{"formula": "LiIrIn₂", "sg": "P6₃/mmc", "xc": "ML-HSEsol", "predicted band gap [eV]": 0.0}
{"formula": "LiZr₂GaSe₅S₃", "sg": "I4̄", "xc": "ML-DFT-HSE06", "predicted band gap [eV]": 1.6}
{"formula": "In₂AsP", "sg": "P4̄m2", "case": "Co interstitial", "xc": "an ML model of the study of a defect (r2SCAN+rVV10, against HSE06's band edges)", "remark": "further charges may be stable", "defect's formation energy in mid-gap, under the growth that favours it [eV]": 1.8}
{"formula": "(1 0 0)-oriented Sc₄COP₂ surface", "sg": "I4/mmm", "xc": "ML-DFT-r2SCAN", "surface energy [J/m²]": 1.0}
{"formula": "(1 0 1)-oriented Ni₄RuZn₅ surface", "sg": "P4/mmm", "xc": "ML-DFT-r2SCAN", "work function [eV]": 4.5}
{"formula": "Mg5O4Se", "sg": "R3m", "xc": "ML-DFT-r2SCAN", "electronic permittivity by r2SCAN": 3.5}
{"formula": "amorphous SiO2/HfO2 with an oxide layer of 50% Th and 50% V, at 3.6×10¹⁴ cations/cm²", "xc": "ML-DFT-r2SCAN", "remark": "a learned potential made the glass; this method failed a lab check; the HfO2 is largely crystalline", "threshold shift [V]": -0.27}
{"formula": "CsGaH₄", "sg": "Pnma", "xc": "ML-DFT-r2SCAN", "static dielectric constant": 6.5}
{"formula": "ML SnSe₂ contacted by Ir(100)", "xc": "ML-r2SCAN+rVV10", "unrelaxed work of separation [J/m²]": 4.8}
{"formula": "NaCa₃Mg₄HSi₈O₂₃", "sg": "P1", "xc": "ML-r2SCAN+U", "predicted band gap [eV]": 5.5}
{"formula": "NbW₃", "sg": "Immm", "case": "neutral W-site vacancy, W-rich", "xc": "ML-DFT-r2SCAN", "formation energy [eV]": 3.9}
{"formula": "Mg₃Ni₃Al₂", "sg": "P4/mmm", "xc": "ML-r2SCAN, quasi-harmonic to first order", "mean linear thermal expansion at 300 K by r2SCAN [10⁻⁶/K]": 16}